formula	space group	method	reflectance R(λ_dip) [%]
Ba5In3BPt	I4/mmm	ML-r2SCAN	40.5
Ca2CuPd4Sb3	P-4m2	ML-r2SCAN	36.3
V8Sb7AsSe8	Immm	ML-r2SCAN	43.7
Y2Mg4In3Al	Pm	ML-r2SCAN	58.4
SSrZn	R-3m	ML-r²SCAN+rVV10	16.3
Hf3Pd2Al	Cmcm	ML-r2SCAN	42.6
As8Ba2Li10V	P2/m	ML-r2SCAN	26.6
HoLaSe	P213	ML-r2SCAN	29.9
Ac3Ga2In4	C2/m	ML-r2SCAN	45.5
ordered Hf1.5Zr1.5Sc2FeW	C2/m	ML-r2SCAN	50.0
Sr2Pd3CuSb4	P-4m2	ML-r2SCAN	26.9
Au3Co	Pm-3m	ML-r2SCAN	54.1